{"compound": "FeAuGe", "space_group": "P4/nmm, #129", "method": "ML-DFT-r2SCAN", "interband ε2 (3 eV)": 14.7}
{"compound": "Li2CuSbSe4", "space_group": "I-42m, #121", "method": "ML-r2SCAN and HSE06", "strongest infrared line's intensity [km/mol]": 662}
{"compound": "Cs4Rb2Hf3O9", "space_group": "Pm, #6", "method": "ML-DFT-r2SCAN", "estimated gap slope with log volume [eV]": -4.01}
{"compound": "Zr2Cr2Ru2C", "space_group": "C2/m, #12", "method": "ML-DFT-r2SCAN", "magnon bandwidth [meV]": 369}
{"compound": "WTi2O7", "space_group": "P4/mbm, #127", "method": "ML-r2SCAN+rVV10", "density [g/cm³]": 5.21}
{"compound": "LaCdPO", "space_group": "P4/nmm, #129", "method": "ML-r2SCAN shifted to the HSE06 gap", "refractive index at 589 nm (along c)": 3.17}
{"compound": "AlMoO2", "space_group": "Fd-3m, #227", "method": "ML-r2SCAN+U", "magnetisation [T]": 0.003}
{"compound": "HfNiPtGa", "space_group": "F-43m, #216", "method": "ML-DFT-r2SCAN", "interband ε2 (0.75 eV)": 41.6}